These calculated values have been blurred a little, so none is exact

approximate HSE06 gives interstitial N (Nᵢ) diffusion in ordered zincblende GaInAs₂ (q=0, unpaired electrons: 1) (remark: In r2SCAN, at the highest saddle, a mostly filled level lies 0.45 eV above the host's conduction edge, so with that method's gap the defect may not hold this charge there) a migration energy barrier E_m parallel to the (0 0 1) plane of 0.49 eV.

approximate HSE06 gives the Si_Al–Mg_Al complex in rhombohedral AlLaO₃ (R3̄c, rhombohedral) a binding energy of the complex for Mg_Al⁰ + Si_Al⁺ ⇌ (Mg_Al-Si_Al)⁺ (energy cost of separating the pair) of 0.23 eV.

approximate HSE06 predicts that F on O's site next to N on O's site in HfO2 (Pca21) (remark: F_O–N_O(+5) may not be converged) has a (5+/4+) thermodynamic transition level above the valence band edge of 1.2 eV.

approximate HSE06 predicts that the Hᵢ–Si_As complex in zincblende BAs has a binding energy of the complex for neutral pair from neutral constituents (energy cost of separating the pair) of 2.31 eV.

approximate HSE06 gives the Vac_O–N_O complex in rutile GeO₂ (P4₂/mnm, tetragonal) a binding energy of the complex for N_O⁻ + Vac_O⁰ ⇌ (N_O-Vac_O)⁻ (energy cost of separating the pair) of 0.63 eV.

approximate HSE06 predicts that the Vac_C–Vac_C complex in 3C-SiC (F4̄3m, cubic) has a binding energy of the complex for Vac_C⁰ + Vac_C⁰ ⇌ (Vac_C-Vac_C)⁰ (energy cost of separating the pair) of 1.55 eV.

approximate r²SCAN predicts that Zr migration by the interstitial mechanism in YF3 (Pnma) (orthorhombic, charge +4) (remark: The lowest form's or the saddle's largest moves, in the smaller cell and then in HSE06, add up to over 0.8 Å, so HSE06's value is less sure) has a migration energy (E_m) parallel to [0 1 0] of 1.8 eV.

approximate r²SCAN predicts that F migration by the interstitial mechanism in SnO2 (P42/mnm) (rutile, charge -1) has a migration energy (E_m) parallel to [0 0 1] of 0.14 eV.

approximate r²SCAN gives interstitial Sb (Sbᵢ) diffusion in garnet Al₅Y₃O₁₂ (q=+5) (remark: In r2SCAN a form with the displaced host atom further from the guest, or the host further rearranged, lies up to 0.6 eV below the lowest compact form) a barrier to long-range migration in three dimensions of 2.61 eV.

approximate HSE06 gives the Oᵢ–Hᵢ complex in Si a (+/−) thermodynamic transition level above the valence band edge of 0.63 eV.

approximate HSE06 gives the Kᵢ–B_Si complex in low quartz (SiO₂) a (+/0) thermodynamic transition level above the valence band edge of 1.38 eV.

approximate HSE06 predicts that the Oᵢ–P_Ge complex in Ge has a binding energy of the complex for Fermi level in the middle of the gap (energy cost of separating the pair) of 0.38 eV.

approximate HSE06 gives the Y_Zr–La_Zr complex in m-ZrO₂ (remark: the host may rearrange around La_Zr–Y_Zr(+1); the host may rearrange around La_Zr(+1)) a binding energy of the complex for La_Zr⁺ + Y_Zr⁰ ⇌ (La_Zr-Y_Zr)⁺ (energy cost of separating the pair) of 0.31 eV.

approximate HSE06 predicts that the Vac_Sr–Nb_Ti complex in antiferrodistortive TiSrO₃ (remark: sensitive to the host's soft mode; the perfect host can distort, which the reference lacks; the host may rearrange around Nb_Ti–v_Sr(+2); a lower state of Nb_Ti–v_Sr(+2) may be missing; the host may rearrange around v_Sr(0)) has a binding energy of the complex for Nb_Ti⁺ + Vac_Sr⁰ + h⁺ ⇌ (Nb_Ti-Vac_Sr)²⁺ (energy cost of separating the pair) of 0.63 eV.

approximate HSE06 predicts that the Mg_Ga–Ga_As complex in GaAs (gallium arsenide) has a binding energy of the complex for Ga_As⁻ + Mg_Ga⁻ ⇌ (Ga_As-Mg_Ga)²⁻ (energy cost of separating the pair) of 0.11 eV.

approximate HSE06 gives the F–vacancy pair moving on the O sublattice in corundum Al₂O₃ (q=+1) (remark: At the highest saddle the closed shell isn't the lowest electronic state) a barrier to long-range migration in three dimensions of 4.61 eV.